# Surrogate-model predictions for real and hypothetical materials (not simulated directly)

When PbSe(111) contacted by Pd(100) is calculated with ML-r²SCAN+rVV10 with HSE06 band edges (remark: this method failed a lab check), the electron barrier height is -0.02 eV.

When bilayer MnTe2I2 is calculated with ML-r²SCAN+rVV10 (remark: this method failed a lab check), the separation work is 0.237 J m-2.

We ran ML-r²SCAN+D3 on a-Se-Ge-Te (21 at.% Ge and 12 at.% Te, balance Se) (remark: a learned potential made the glass) and found that its predicted energy gap excluding band tails is 1.58 eV.

We ran ML-HSE06 on RbErTi2O6 in Pmn21 (remark: 4f levels left out) and found that its predicted E_gap is 4.00 eV.

When Na(110) deposited on fluorite-type PbF₂(110) is calculated with ML-r²SCAN+rVV10 (remark: this method failed a lab check), the work of interfacial separation per unit area is 0.76 J m-2.

When Br6 Sn1 V2 in #1 is calculated with ML-r²SCAN+rVV10, the enthalpy of formation is -1.06 eV atom⁻¹.

When Pb(001) deposited on BaO-terminated cubic perovskite-type BaSnO₃(001) is calculated with ML-r²SCAN+rVV10 with HSE06 band edges, the electron barrier height is -0.16 eV.

We ran ML-r2SCAN on the (10-11) surface of Sm2Ir3Sb in R-3m and found that its work function is 3.06 eV.

We ran ML-r²SCAN+U on a neutral missing oxygen atom (VO) in Co1 Fe1 Mn3 O7 in #2 (oxygen-rich environment) and found that its E_f is 3.67 eV.

When Cl8 K5 Mn1 in #65 is calculated with ML-r²SCAN+U+rVV10, the mh is 10.2 mₑ.

We ran ML-r²SCAN+rVV10 on Lu2 O6 Se1 Sn1 in #59 and found that its bulk modulus B is 102 GPa.

We ran ML-r²SCAN with HSE06's shift on amorphous boron hafnium indium lutetium oxide (B₀.₄₉Hf₀.₂₈In₀.₁₃Lu₀.₁O₁.₆₄) (remark: a learned potential made the glass; this method failed a lab check) and found that its predicted E_Tauc is 5.30 eV.